Rough figures, taken from calculations and perturbed at random

Crystal  Symmetry  Case  Functional  Remark  Binding energy for all-neutral constituents [eV]
HfO2  Pca21  Sr on Hf's site next to Ti on Hf's site  approximate HSE06  the host may rearrange around Sr_Hf–Ti_Hf(0)  0.55